Approximate values from a learned model for possibly hypothetical materials.

ML-r²SCAN predicts that TiPbO4 [I4_1md] has a ΔHf of -2.11 eV per atom.
ML-r2SCAN+rVV10 predicts that Ba6RhPt2 [P-31m] has a ΔHf of -0.52 eV per atom.
ML-r²SCAN predicts that Ba2O [P21] has a ΔHf of -1.85 eV per atom.
ML-r²SCAN predicts that Ru3Nb4Ge7 [F222] has a ΔHf of -0.32 eV per atom.
ML-r2SCAN+rVV10 predicts that VLi4Na2SbS8 [P-42m] has a ΔHf of -1.11 eV per atom.
ML-r2SCAN+rVV10 gives Hf2MnNa2Se6 [C2/m] a ΔHf of -1.43 eV per atom.
ML-r²SCAN predicts that Sr5Cu4Ga [P4/mmm] has a ΔHf of -0.03 eV per atom.
ML-r²SCAN predicts that CaBa3Am2O9 [Cm] has a ΔHf of -2.94 eV per atom.